Estimates, from a fitted model

# ML-estimated bandgap [eV]; ML-estimated enthalpy of formation from the elements [eV/atom]; ML-estimated heat conductivity [W/(m K)]; ML-estimated Debye temperature [K]; ML-estimated modulus of compression [gigapascals]
sodium zirconium vanadium oxide NaZr2V3O12 (space group R-3c): 3.01, -2.84, 3.4, 410, 69
KFeSF: 1.91, -1.79, 2.9, 310, 45.8
LaSe0.04S1.96: 2.28, -2.11, 1.5, 310, 72
Fe2In2Se3Te2: 1.04, -0.44, 1.7, 170, 35.6
zinc ytterbium selenide ZnYb2Se4 (space group Pnma): 1.83, -1.63, 1.7, 210, 57
TlAsO2: 2.82, -1.16, 1.6, 180, 24.2
Lu0.9Eu0.1PO4: 8.04, -3.38, 7.1, 480, 164
dysprosium scandium thallium telluride DyScTl2Te4: 0.67, -1.09, 0.74, 160, 33.5
K3V2Ag3Se8: 1.23, -0.75, 0.60, 150, 20.1
H1.85O0.15: 11.36, -0.07, 3.2, 190, 2.35
C8NO8Y: 3.76, -1.08, 3.4, 330, 31.6
yttrium gallium oxide Y0.2Ga1.8O3: 5.01, -2.42, 4.7, 560, 195
europium calcium zinc phosphide Eu0.855Ca0.095Zn2P2: 1.26, -0.86, 3.1, 320, 64
Cu2GeS4: 1.01, -0.37, 2.0, 290, 65
lutetium ytterbium vanadium oxide Lu0.4Yb0.6VO4: 3.66, -3.15, 4.5, 420, 145
CaLi0.95K0.05F3: 11.39, -3.82, 3.2, 540, 73